W$_5$Si$_3$ on a GaN (000-1) substrate by ML-r²SCAN with HSE06 band edges (remark: this method failed a lab check) => n-type SBH 0.28 eV
LaPd$_3$ on a GaN (0001) substrate by ML-r²SCAN with HSE06 band edges (remark: this method failed a lab check) => n-type SBH 0.97 eV